# Surrogate-model predictions for real and hypothetical materials (not calculations)

crystal  symmetry  method  remark  result
Al(001) bonded to Pd<sub>2</sub>Si(11−21) (Fe2P structure)  -  ML-r2SCAN+rVV10  this method failed a lab check  effective work of adhesion min(W<sub>sep</sub>, 2γ_metal) 2.41 J/m2
BaAgTeF  P2<sub>1</sub>/m  ML-r2SCAN+rVV10  -  hole effective mass along [001] 4.2 m_e